Estimates, from a fitted model

Among its properties, CuTiO3 has an ML-estimated highest phonon frequency of 800 cm⁻¹.
The tabulated ML-estimated highest zone-centre phonon frequency of NaPrH4 is 1300 cm^-1.
Datasheet — Ba2ZrIrO6
ML-estimated highest phonon frequency ........ 736 cm⁻¹
<!-- KCs2InF6 ML-estimated highest Γ-point phonon frequency: 507 cm⁻¹ -->
Be0.62Zn0.38Se displays an ML-estimated highest zone-center phonon frequency of 533 cm⁻¹.
Likewise, Dy2C3Si5 possesses an ML-estimated highest optical phonon frequency of 770 cm⁻¹.